{"compound": "CoGe2 (110) [Cmce] on a PaIr3 (110) [Pm-3m] substrate", "method": "ML-r2SCAN+rVV10", "remark": "this method failed a lab check", "work of separation W_sep [J m⁻²]": 4.5}
{"compound": "CuAlS2 (110) [I-42d] on a TiO2 (100) [P42/mnm] substrate", "method": "ML-r2SCAN+rVV10", "remark": "this method failed a lab check", "work of separation W_sep [J m⁻²]": 0.7}
{"compound": "CuCrO2 (1-102) [R-3m] on an YCu5 (10-10) [P6/mmm] substrate", "method": "ML-r2SCAN+rVV10", "remark": "this method failed a lab check", "work of separation W_sep [J m⁻²]": 2.3}
{"compound": "LiTaO3 (11-20) [R3c] on a BaCu2S2 (101) [Pnma] substrate", "method": "ML-r2SCAN+rVV10", "remark": "this method failed a lab check", "work of separation W_sep [J m⁻²]": 1.0}